1. LaNdIrRhSe6 [C2], H_{i} center: ML-DD-RSH-CAM (remark: further charges may be stable; 4f levels left out) transition level above valence band (+1/0) 0.98 eV